These calculated values have been blurred a little, so none is exact

Compound  Symmetry  Case  Functional  Remark  Result
α-quartz SiO$_{2}$  -  hafnium–nitrogen complex ($\mathrm{Hf_{Si}}$–$\mathrm{N_{O}}$)  approximate HSE06  the host may rearrange around Hf_Si–N_O(+4); Hf_Si–N_O(+4) may not be converged  pairing energy (p-type limit, E$_{F}$ = E$_{v}$, energy released on pairing) 1.7 eV
InGaZnO4  P2/m  Mg on Zn's site next to Si on Ga's site, an ordered alloy  approximate HSE06  -  pairing energy (neutral pair from neutral constituents, energy released on pairing) -0.21 eV
diamond cubic Si  Fd$\bar{3}$m  germanium–nickel complex ($\mathrm{Ge_{Si}}$–$\mathrm{Ni_{i}}$)  approximate HSE06  Ge_Si–Ni_i(+1) is lower with its parts further apart  pairing energy ($\mathrm{Ge_{Si}}^{0}$ + $\mathrm{Ni_{i}}^{0}$ + h⁺ → ($\mathrm{Ge_{Si}}$–$\mathrm{Ni_{i}}$)$^{+1}$, energy released on pairing) -0.12 eV
4H-SiC  -  complex formed by vanadium at the silicon position and a carbon vacancy  approximate HSE06  -  pairing energy ($\mathrm{vanadium_{Si}}^{-1}$ + $\mathrm{V_{C}}^{-1}$ → ($\mathrm{vanadium_{Si}}$–$\mathrm{V_{C}}$)$^{-2}$, energy released on pairing) 2.7 eV
bixbyite In$_{2}$O$_{3}$  Ia$\bar{3}$  fluorine–magnesium complex ($\mathrm{F_{O}}$–$\mathrm{Mg_{In}}$)  approximate HSE06  -  pairing energy ($\mathrm{F_{O}}^{+1}$ + $\mathrm{Mg_{In}}^{-1}$ → ($\mathrm{F_{O}}$–$\mathrm{Mg_{In}}$)$^{0}$, energy released on pairing) 0.14 eV
diamond (C)  -  germanium–magnesium complex ($\mathrm{Ge_{C}}$–$\mathrm{Mg_{C}}$)  approximate HSE06  -  pairing energy (E$_{F}$ = E$_{v}$ + E$_{g}$/2, energy released on pairing) 2.04 eV
wurtzite GaN  -  carbon–phosphorus complex ($\mathrm{C_{N}}$–$\mathrm{P_{N}}$)  approximate HSE06  -  pairing energy (neutral pair from neutral constituents, energy released on pairing) 0.68 eV
beta-Ga$_{2}$O$_{3}$  C2/m  tin–titanium complex ($\mathrm{Sn_{Ga}}$–$\mathrm{Ti_{Ga}}$)  approximate HSE06  -  pairing energy ($\mathrm{Sn_{Ga}}^{+1}$ + $\mathrm{Ti_{Ga}}^{+1}$ → ($\mathrm{Sn_{Ga}}$–$\mathrm{Ti_{Ga}}$)$^{+2}$, energy released on pairing) -0.41 eV
zinc-blende SiGe  F-43m  Sn on Ge's site next to a vacancy of Si, an ordered alloy  approximate HSE06  Sn_Ge(0) can rearrange into a lower defect  pairing energy (neutral pair from neutral constituents, energy released on pairing) 0.67 eV
monoclinic HfO$_{2}$  -  aluminum–calcium complex ($\mathrm{Al_{Hf}}$–$\mathrm{Ca_{Hf}}$)  approximate HSE06  the host may rearrange around Al_Hf–Ca_Hf(0); the host may rearrange around Ca_Hf(0)  pairing energy (neutral pair from neutral constituents, energy released on pairing) 0.59 eV
wurtzite ZnO  P63mc  Ag on Zn's site next to Al on Zn's site  approximate HSE06  -  pairing energy ($\mathrm{Ag_{Zn}}^{0}$ + $\mathrm{Al_{Zn}}^{+1}$ → ($\mathrm{Ag_{Zn}}$–$\mathrm{Al_{Zn}}$)$^{+1}$, energy released on pairing) 0.63 eV
GaSb-I  -  zinc–hydrogen complex ($\mathrm{Zn_{Ga}}$–$\mathrm{H_{i}}$)  approximate HSE06  -  pairing energy ($\mathrm{Zn_{Ga}}^{-1}$ + $\mathrm{H_{i}}^{+1}$ → ($\mathrm{Zn_{Ga}}$–$\mathrm{H_{i}}$)$^{0}$, energy released on pairing) 0.9 eV